Approximate values from a learned model (not simulated directly):

[ML-r2SCAN+rVV10] melt-quenched amorphous In31Al18Ga15Se36 (at.%) (remark: a learned potential made the glass): Young's modulus = 44.7 GPa
[ML-r²SCAN] amorphous Co65Lu22Hf13 oxide (remark: a learned potential made the glass): static dielectric constant = 15.3
[ML-r2SCAN+rVV10 with HSE06 band edges] tetragonal titanium trialuminide (001) deposited on cubic manganese(II) oxide (100) (remark: this method failed a lab check): electron barrier = 0.85 eV
[ML-r2SCAN+rVV10] Pnma Ni2Ge(100) on Cmcm MgTi2O5(023) (remark: this method failed a lab check): work of separation = 1.15 J/m²